Output of a DFT surrogate for known or invented materials (not first-principles results):

Within ML-r2SCAN+rVV10, hexagonal molybdenum ditelluride (0001) with a SrN₂O₆(100) overlayer (remark: this method failed a lab check) is found to have a work of separation of 0.18 J/m².
dicobalt boride (110) with a PtSn₂(111) overlayer was studied in ML-r2SCAN+rVV10 (remark: this method failed a lab check), where its work of separation equals 2.79 J/m².
I4/mmm RbAgO(110) on P4mm BaTiO3(100) was studied in ML-r2SCAN+rVV10 (remark: this method failed a lab check), where its work of separation equals 1.39 J/m².
tungsten diselenide (0001) with a gallium antimonide (110) overlayer was studied in ML-r2SCAN+rVV10 (remark: this method failed a lab check), where its work of separation equals 0.24 J/m².
Within ML-r2SCAN+rVV10, barium stannate (100) with a MnGa(001) overlayer (remark: this method failed a lab check) is found to have a work of separation of 2.58 J/m².
aluminum(100) with a ruthenium aluminide (100) overlayer, coincidence cell 4 was studied in ML-r2SCAN+rVV10 (remark: this method failed a lab check), where its work of separation equals 6.19 J/m².
tungsten carbide (10-11) with a RbYS₂(10-14) overlayer was studied in ML-r2SCAN+rVV10 (remark: this method failed a lab check), where its work of separation equals 1.58 J/m².
Within ML-r2SCAN+rVV10, RbHoS₂(10-11) with a barium hydride bromide (001) overlayer (remark: this method failed a lab check) is found to have a work of separation of 0.27 J/m².
Within ML-r2SCAN+rVV10, Cc Cu2SiSe3(010) on P2/c GdTaO4(001), fit 3 (remark: this method failed a lab check) is found to have a work of separation of 0.91 J/m².
Within ML-r2SCAN+rVV10, bismuth orthosilicate (110) with a Sb₂Te(0001) overlayer (remark: this method failed a lab check) is found to have a work of separation of 0.29 J/m².
Within ML-r2SCAN+rVV10, niobium digermanide (10-11) with a Sb₂Te₂Se(0001) overlayer (remark: this method failed a lab check) is found to have a work of separation of 0.80 J/m².
Within ML-r2SCAN+rVV10, VRh₃(111) with a GST124(0001) overlayer (remark: this method failed a lab check) is found to have a work of separation of 1.93 J/m².
thallium hexachloroplatinate (111) with a barium telluride (100) overlayer was studied in ML-r2SCAN+rVV10 (remark: this method failed a lab check), where its work of separation equals 0.39 J/m².
Within ML-r2SCAN+rVV10, TlGaO₃(110) (Pnma) with a TaIr₃(111) overlayer (remark: this method failed a lab check) is found to have a work of separation of 2.93 J/m².
zinc hexafluorostannate (01-12) with a titanium(0001) overlayer, coincidence cell 2 was studied in ML-r2SCAN+rVV10 (remark: this method failed a lab check), where its work of separation equals 4.75 J/m².
SiC₂N₄(110) with a TmTl(100) overlayer was studied in ML-r2SCAN+rVV10 (remark: this method failed a lab check), where its work of separation equals 1.88 J/m².
TiW(110) [bcc (110)] with a thorium mononitride (110) overlayer was studied in ML-r2SCAN+rVV10 (remark: this method failed a lab check), where its work of separation equals 3.11 J/m².
lithium bromide (100) with a sodium chloride (100) overlayer, coincidence cell 2 was studied in ML-r2SCAN+rVV10 (remark: this method failed a lab check), where its work of separation equals 0.24 J/m².
Within ML-r2SCAN+rVV10, Fd-3m LaPt2(111) on P4/mmm TiAlN2(001) [rock salt (100)] (remark: this method failed a lab check) is found to have a work of separation of 2.36 J/m².
magnesium germanide (111) with a Na₃OCl(110) overlayer was studied in ML-r2SCAN+rVV10 (remark: this method failed a lab check), where its work of separation equals 1.05 J/m².
Within ML-r2SCAN+rVV10, Pm-3m NbO(100) on R-3c AlF3(01-12) (remark: this method failed a lab check) is found to have a work of separation of 1.12 J/m².
Within ML-r2SCAN+rVV10, Ba₄As₂O(001) with a SiGe(110) overlayer (remark: this method failed a lab check) is found to have a work of separation of 0.89 J/m².
Within ML-r2SCAN+rVV10, indium arsenide (110) with a sodium(110) overlayer (remark: this method failed a lab check) is found to have a work of separation of 0.96 J/m².
Within ML-r2SCAN+rVV10, calcium oxide (100) with a hafnium(10-10) overlayer, coincidence cell 2 (remark: this method failed a lab check) is found to have a work of separation of 1.36 J/m².